PH11C9SN3 [P-1] | ML-r²SCAN | static permittivity: 3.97
MnSn2O6 [Pnnm] | ML-r2SCAN, with HSE06's ε∞ | static permittivity: 13.9
YPO4 [P21/c] | ML-r²SCAN | static permittivity: 11.6
Li2MgGeO4 [Pc] | ML-r²SCAN | static permittivity: 5.99
Be3SiAs2Po2 [P-4m2] | ML-r2SCAN and r2SCAN+rVV10 | static permittivity: 10.7
CdAlPSe [R3m] | ML-r2SCAN and r2SCAN+rVV10 | static permittivity: 9.6
ordered Sr0.75Ca0.25Mg3SnN4 [P1] | ML-r²SCAN | static permittivity: 15.6
KClO3 [P213] | ML-r²SCAN | static permittivity: 5.42
Ra4Ga2Fe2PbSe12 [P-421c] | ML-r2SCAN and r2SCAN+rVV10 | static permittivity: 13.5
Sr2MgTeO6 [C2/m] | ML-r²SCAN | static permittivity: 14.7
PbGeF6 [C2/c] | ML-r²SCAN | static permittivity: 16.2
Er3SbO3 [C2/m] | ML-r²SCAN | static permittivity: 25.6
NaFeAl4O8 [P2/m] | ML-r2SCAN+U and HSE06 | static permittivity: 11.4
Y4VMoO11 [Cmcm] | ML-r2SCAN+U and HSE06 | static permittivity: 28.6
RbClO4 [F-43m] | ML-r²SCAN | static permittivity: 4.34
Ag2Hf12O25 [P1] | ML-HSE06 | static permittivity: 20.7
Hg2Sb2O7 [Imma] | ML-HSE06 | static permittivity: 15.5
Cs2PbF6 [P-3m1] | ML-r2SCAN0 | static permittivity: 6.6
Bi5IrO6 [P-1] | ML-PBEsol+U | static permittivity: 30.5
AgSnH10C3N7 [P21/c] | ML-r2SCAN and r2SCAN+rVV10 | static permittivity: 5.42
ZnSnV2O8 [C2/m] | ML-r²SCAN | static permittivity: 11.4
ordered ZnSn0.5Ge0.5As2 [I-4] | ML-r²SCAN | static permittivity: 15.8
ScOsO4 [P2/c] | ML-r2SCAN+U and HSE06 | static permittivity: 21.3
La3Y2Zr8Tl3O28 [Cm] | ML-r²SCAN | static permittivity: 34.5
Na4SnO3 [Cc] | ML-r²SCAN | static permittivity: 8.4
YCoB2O6 [P21/c] | ML-r2SCAN+U, with HSE06's ε∞ | static permittivity: 10.6
SrAlH5 [Pbcm] | ML-r²SCAN | static permittivity: 12.6
Rb7Al2Co7Te17 [P31c] | ML-r²SCAN | static permittivity: 13.0
LaInWO6 [P312] | ML-r²SCAN | static permittivity: 30.7
GaTaIrIn [F-43m] | ML-r²SCAN | static permittivity: 49.5
Li2Mg2W2O9 [P3c1] | ML-r²SCAN | static permittivity: 15.2
CsRbZrVSnSe7 [C2/m] | ML-r2SCAN and r2SCAN+rVV10 | static permittivity: 15.3